# A fitted model's guesses for known or invented materials (not calculations)

At the ML-r2SCAN meta-GGA level, CsCu4B5Te2S8 [C2] shows a shear modulus of 29 GPa.

According to ML-r2SCAN meta-GGA, lithium zirconium nitride (LiZr3N4) [Pm-3m] has a K_0 of 229 GPa.

At the ML-G0W0 with spin-orbit coupling level, GaTi2SbO8 [P21/c] shows an estimated E_gap of 4.1 eV.

At the ML-r²SCAN+rVV10 with HSE06 band edges level, Fm-3m TiN(100) on Fdd2 TiP2S6(110) (remark: this method failed a lab check) shows an n-type barrier height of 0.4 eV.

According to ML-HSE06 hybrid DFT, yttrium zirconium oxide (Y2Zr24O51) [Pmm2] has an estimated E_gap of 4.7 eV.

According to ML-r2SCAN meta-GGA, the (20-1) surface of potassium calcium oxide (KCaO2) [C2/m] has a VBM depth below vacuum of 2.6 eV.

According to ML-r²SCAN+rVV10 with HSE06 band edges, 1L-GeS supported on Ta2Se (remark: this method failed a lab check) has an n-type barrier height of 0.8 eV.

At the ML-r²SCAN+rVV10 level, the Co(0001)/anti-rutile-type Ti2N(101) interface (remark: this method failed a lab check) shows an interfacial work of separation of 3.4 J/m².

At the ML-r2SCAN meta-GGA level, MoN/6H-SiC(0001) shows an interface energy of -2.7 J/m².

At the ML-r2SCAN meta-GGA level, H in Mo at 900 K shows a free energy of solute segregation to grain boundaries of -0.8 eV.

According to ML-r²SCAN with HSE06's shift, melt-quenched amorphous Ta2O5-Al2O3 (29 mol% Al2O3, balance Ta2O5) (remark: a learned potential made the glass; this method failed a lab check) has an estimated E_g (Tauc) of 4.8 eV.

At the ML-r²SCAN+U level, the Li–Fe antisite pair in lithium iron oxide (Li2Fe3O5) [Cmcm] (charge: 0) shows a formation energy of a pair of neighbouring anti-site defects of 0.4 eV.